Output of a DFT surrogate for possibly hypothetical materials:

Calculations on a film of P6/mmm HfB2(0001) on C2/c ZnSiO3(010) with ML-r²SCAN+rVV10 with HSE06 band edges (remark: this method failed a lab check) yield an electron barrier of 1.0 eV.

Calculations on RuOCl2 (space group #176) with ML-r²SCAN+rVV10 yield an estimated band gap of 0.9 eV.

Calculations on Fm-3m Rb2O(110) on Fm-3m SrO(100) with ML-r²SCAN+rVV10 (remark: this method failed a lab check) yield a work of separation of 0.5 J/m².

Calculations on a-SiO2 with a Co3Sr overlayer with ML-DFT-r2SCAN (remark: a learned potential made the glass; this method failed a lab check) yield an effective work function of 2.9 eV.

With ML-r²SCAN on a learned potential's paths, we obtain for Ba_i diffusion in BaMgSiS4 (space group #11) (ion charge: 1, path: the easiest) a migration barrier of 0.8 eV.

Calculations on a stack with a mixed oxide of boron (50%) and lanthanum (50%) between amorphous SiO2 and amorphous HfO2 at a coverage of 10.9×10¹⁴ cations/cm² with ML-DFT-r2SCAN (remark: a learned potential made the glass; this method failed a lab check; the HfO2 is largely crystalline) yield a threshold shift of -0.47 V.

Calculations on PaFeSb (protactinium iron antimonide) (space group #216) with ML-DFT-r2SCAN yield an energy of formation of -0.3 eV per atom.

With ML-r²SCAN+rVV10 with HSE06 band edges, we obtain for P-3m1 CaZn2As2(0001) on I23 Bi12SiO20(110) a valence offset (film less substrate) of 2.4 eV.

With ML-r²SCAN+rVV10, we obtain for Cmc21 K2Se3(110) on Fm-3m VN(100) (remark: this method failed a lab check) a work of separation of 0.6 J/m².

Calculations on P42/nmc ZrO2(100) on R-3m BaGeF6(11-20) with ML-r²SCAN+rVV10 with HSE06 band edges yield a valence offset (film less substrate) of 3.4 eV.

Calculations on a film of P63/mmc Tm(0001) on I4/mmm Ba2ZnN2(110) with ML-r²SCAN+rVV10 with HSE06 band edges (remark: this method failed a lab check; 4f levels left out) yield an electron barrier of -0.1 eV.

Calculations on amorphous In-Sn-Ga-O (cation ratio In:Sn:Ga = 55:32:13) with ML-r²SCAN+rVV10 (remark: a learned potential made the glass) yield a Young's modulus of 116 GPa.

With ML-r²SCAN+rVV10, we obtain for 1L-ZrS2 on a NbS2 electrode a unrelaxed work of separation of 0.3 J/m².

With ML-DFT-r2SCAN, we obtain for the (001) surface of La2Ba3Zn3 (space group P4mm) a surface energy of 0.5 J/m².

With ML-DFT-r2SCAN, we obtain for Nb2O2N (space group P-6c2) an energy of formation of -2.1 eV per atom.

Calculations on CrTiTaO6 (chromium titanium tantalum oxide) (space group #149) with ML-r²SCAN, averaged at 300 K, over all directions yield a mean hole mass of 6 mₑ.

With ML-r²SCAN+rVV10, we obtain for a film of CoAl(110) on rock salt-structured KBr(001) (remark: this method failed a lab check) a work of separation of 0.3 J/m².

Calculations on the (010) facet of MgMoO4 (magnesium molybdenum oxide) (space group #13) with ML-DFT-r2SCAN yield a surface energy of 0.6 J/m².

With ML-DFT-r2SCAN, we obtain for ZnBi2SiAs4 (space group #47) a bulk modulus of 51 GPa.

Calculations on the (10-10) facet of Zr-Pt-Ga compound ZrPt4Ga6 (space group #187) with ML-DFT-r2SCAN yield a surface energy of 1.2 J/m².

With ML-r²SCAN+rVV10, we obtain for the I4/mmm In(101)/Pa-3 MgSe2(100) interface (remark: this method failed a lab check) a work of separation of 0.6 J/m².

With ML-r²SCAN, quasi-harmonic to first order, we obtain for CaZn2CdCSO2 (space group R3m) a mean linear thermal expansion at 300 K by r2SCAN of 8 10⁻⁶/K.

With ML-r²SCAN+rVV10 with HSE06 band edges, we obtain for a film of Cmcm ScSi(001) on F-43m AlSb(111)B, lattice match 2 (remark: this method failed a lab check) an electron barrier of 1.0 eV.

Calculations on a dilute In dopant in Se (space group #166) with ML-r²SCAN+rVV10 yield a heat of solution from its element of -0.9 eV.

With ML-DFT-r2SCAN, we obtain for a dilute Zn dopant in fcc Ti a heat of solution from its element of -0.4 eV.

Calculations on a film of Fd-3m YPt2(100) on P21/c Bi2O3(10-1) with ML-r²SCAN+rVV10 with HSE06 band edges (remark: this method failed a lab check) yield an electron barrier of 0.9 eV.

Calculations on Zr2VFeMoIr3 (space group #191) with ML-DFT-r2SCAN yield an energy of formation of -0.6 eV per atom.

With ML-DFT-r2SCAN, we obtain for Lu2SiO5 (space group #15) a bulk modulus of 118 GPa.

Calculations on ScNbSbOF8 (space group #166) with ML-r²SCAN+rVV10 yield a bulk modulus of 56 GPa.

With ML-r²SCAN+rVV10, we obtain for C13H8As2OTe (space group #5) an estimated band gap of 2.0 eV.

With ML-DFT-r2SCAN, we obtain for the (101) facet of Mg-Au compound MgAu3 (space group #139) a work function of 4.6 eV.

With ML-r²SCAN+rVV10 with HSE06 band edges, we obtain for a Li-for-Mg substitution in stannite Cu2MgSnSe4 (remark: further charges may be stable) a transition level above valence band (0/-1) of 0.0 eV.